Machine-learning estimates, not calculations

| Crystal | Method | Remark | Interfacial work of separation [J/m2] |
|---|---|---|---|
| Mo3Si(110) (Pm-3n) on top of Sr3GeO(100) (Pnma) | ML-r²SCAN+rVV10 | this method failed a lab check: work of separation | 2.23 |
| Ca3WO6(10-1) (P21/c) on top of YScO3(001) (Pnma) | ML-r²SCAN+rVV10 | - | 2.98 |
| Ta5B6(010) (Cmmm) on top of PdCu3(100) (Pm-3m) | ML-r²SCAN+rVV10 | - | 5.11 |
| Fd-3m YRh2(111) on Fd-3m Ge(111) | ML-r²SCAN+rVV10 | this method failed a lab check: work of separation | 2.8 |